These calculated values have been blurred a little, so none is exact

m-ZrO2, yttrium–niobium defect pair (Y_{Zr}–Nb_{Zr}) by approximate hybrid DFT (HSE06) -> (0/−) level's depth below the conduction band minimum 1.55 eV